Within ML-DFT-HSE06, Ag₂Pb₂US₆ in C2/m is found to have an estimated bandgap energy of 1.6 eV.

La₃Pd₂CuIn₃ in P-62m was studied in ML-DFT-r2SCAN, where its plasma energy ħω_p equals 3.1 eV.

Sm₃MnGaS₇ in Pbcn was studied in ML-r2SCAN and r2SCAN+rVV10, where its high-frequency dielectric constant ε_∞ equals 6.9.

Within ML-DFT-r2SCAN, Sr₇Sb₂O₁₂ in R32 (remark: without LO-TO splitting) is found to have an ω_max(Γ) of 662 cm^-1.

Within ML-DFT-r2SCAN, Hf₂Sc₃Re₃O₁₂ in P-62m is found to have a formation energy of -2.9 eV/atom.

P4/nmm NdOCl(001) with a Fm-3m CdO(100) overlayer was studied in ML-r2SCAN+rVV10 (remark: this method failed a lab check), where its interfacial work of separation equals 0.4 J/m².

the interface between Nb₃Hf and a-Al₂O₃ was studied in ML-DFT-r2SCAN (remark: a learned potential made the glass), where its ideal work of separation with unrelaxed surfaces equals 3.2 J/m².

Within an ML model of a dielectric-dependent hybrid+SOC, a PbHf₀.₅Ti₀.₅O₃/Ba₀.₅Sr₀.₅HfO₃ heterostructure, pseudomorphic on PbHf₀.₅Ti₀.₅O₃(001) (remark: this method failed a lab check) is found to have a conduction band offset of Ba₀.₅Sr₀.₅HfO₃ with respect to PbHf₀.₅Ti₀.₅O₃ of 1.5 eV.

Within ML-DFT-HSE06, Li₃Al₂FeBN₅ in Cmce is found to have an estimated bandgap energy of 2.6 eV.

Within ML-r2SCAN+D3, a-Ga–S (47 at.% Ga and 53 at.% S) (remark: a learned potential made the glass) is found to have an energy of formation of -0.8 eV/atom.

A neutral arsenic-site vacancy in Nb₃AsSe₃ in P6₃/m (under arsenic-rich conditions) was studied in ML-r2SCAN+rVV10, where its formation energy E_f equals 3.5 eV.

An aluminum-on-germanium substitution in Y₄GeO₈ in Pnma (growth conditions giving the lowest defect formation energy) was studied in ML-r2SCAN with HSE06 band edges (remark: further charges may be stable), where its ΔH_f (E_F = E_VBM + E_g/2) equals -0.4 eV.

A neutral magnesium-site vacancy in Mg₂Ta₂Se₇ in P2₁ (under magnesium-rich conditions) was studied in ML-DFT-r2SCAN, where its formation energy E_f equals 4.0 eV.

Within ML-DFT-HSE06, Sn₂Fe₂OS₂F₂ in I4/mmm is found to have a high-frequency dielectric constant ε_∞ of 6.7.

Sr₁₂Mg₂Ti₆Tc₅O₃₉ in P4mm was studied in ML-DFT-r2SCAN, where its plasma energy ħω_p equals 1.3 eV.

Within ML-RPBE, the (101) surface of Ce2Re3Si5 in P4/mnc is found to have an adsorption energy of atomic sulfur at the GGA-RPBE level of -2.2 eV.